Estimated by a model fitted to DFT

We ran ML-estimated r2SCAN+rVV10 on B(10-11) with a Si2N2O(010) overlayer and found that its work per unit area to separate the interface into two free surfaces is 4.1 J/m2.

We ran ML-estimated r2SCAN+rVV10 on Zr(10-10) with a FeNi(101) overlayer and found that its work per unit area to separate the interface into two free surfaces is 3.8 J/m2.

We ran ML-estimated r2SCAN+rVV10 on VTc(110) with a LiPb(11-20) overlayer and found that its work per unit area to separate the interface into two free surfaces is 2.4 J/m2.

We ran ML-estimated r2SCAN+rVV10 on hexagonal CuAlO2(10-10) with a Sc3InN(100) overlayer (remark: this method failed a lab check: work of separation) and found that its work per unit area to separate the interface into two free surfaces is 1.6 J/m2.

When CaZnF4(001) with a MgSe(100) overlayer is calculated with ML-estimated r2SCAN+rVV10, the work per unit area to separate the interface into two free surfaces is 1.2 J/m2.

When Ir3Si4(100) with a PdSi(011) overlayer is calculated with ML-estimated r2SCAN+rVV10, the work per unit area to separate the interface into two free surfaces is 3.3 J/m2.

When In(101) with a PtSn(10-11) overlayer is calculated with ML-estimated r2SCAN+rVV10, the work per unit area to separate the interface into two free surfaces is 2.4 J/m2.

When Fm-3m Ag(110) on R-3m NaLuS2(10-14) is calculated with ML-estimated r2SCAN+rVV10 (remark: this method failed a lab check: work of separation), the work per unit area to separate the interface into two free surfaces is 0.9 J/m2.